BeGa2O4 in R-3 was studied in ML-r2SCAN+rVV10, where its widest phononic band gap equals 64 cm^-1. Cu2MnTa2O8 in C2/c was studied in ML-r2SCAN+U, where its widest phononic band gap equals 8 cm^-1. PrSBr in P4/nmm, no. 129 was studied in ML-r²SCAN, where its widest phononic band gap equals 22 cm^-1. Al5O8 in P63mc, no. 186 was studied in ML-r²SCAN, where its widest phononic band gap equals 24 cm^-1.